ZrMgPt4 [F-43m, cubic] by ML-r2SCAN → cohesive energy including spin-orbit coupling 5.48 eV/atom
Sr2Mg2Ta2PdO11 [Cmcm, orthorhombic] by ML-r2SCAN → cohesive energy including spin-orbit coupling 5.95 eV/atom
CaTiSn3 [P6_3/mmc, hexagonal] by ML-r2SCAN → cohesive energy including spin-orbit coupling 3.57 eV/atom
Y9Sn4Se10 [C2/m, monoclinic] by ML-r2SCAN → cohesive energy including spin-orbit coupling 4.94 eV/atom
ScTa5Mn2Al5Ag [I4/mmm, tetragonal] by ML-r2SCAN → cohesive energy including spin-orbit coupling 5.20 eV/atom
Ac2Au6Al3 [R-3c, rhombohedral] by ML-r2SCAN → cohesive energy including spin-orbit coupling 4.37 eV/atom
HfTi5C6 [C2/m, monoclinic] by ML-r2SCAN → cohesive energy including spin-orbit coupling 7.23 eV/atom
HfMo10 [C2/m, monoclinic] by ML-r2SCAN → cohesive energy including spin-orbit coupling 5.70 eV/atom